Estimated by a model fitted to DFT

1. Hf (0001) on a brookite-structured TiO2 (110) substrate: ML-predicted r2SCAN+rVV10 (remark: this method failed a lab check: a work of adhesion's change between two substrates) work of separation (WoS) 2.91 J/m²
2. Pm-3n Mo3Ge(100) on F-43m BeSe(110): ML-predicted r2SCAN+rVV10 (remark: this method failed a lab check: work of separation) work of interfacial separation 1.27 J/m²
3. cubic Ir (111) covered by rhombohedral Ni3C (10-14): ML-predicted r2SCAN+rVV10 work of interfacial separation 4.37 J/m²
4. hexagonal NbN (10-11) covered by hexagonal Zr5Si3 (10-10): ML-predicted r2SCAN+rVV10 work of interfacial separation 3.6 J/m²
5. oP10-CrB4 (101) covered by antifluorite Rh2P (100): ML-predicted r2SCAN+rVV10 work of interfacial separation 4.62 J/m²
6. tetragonal LaOF (100) covered by hexagonal MoS2 (0001): ML-predicted r2SCAN+rVV10 work of interfacial separation 0.43 J/m²
7. tetragonal AlInAs2 (100) [zincblende (110)] covered by hexagonal TaSi2 (10-10): ML-predicted r2SCAN+rVV10 (remark: this method failed a lab check: work of separation) work of interfacial separation 1.79 J/m²
8. Pm-3m SmRh(110) on P3221 SiO2(01-11): ML-predicted r2SCAN+rVV10 (remark: this method failed a lab check: work of separation) work of interfacial separation 2.49 J/m²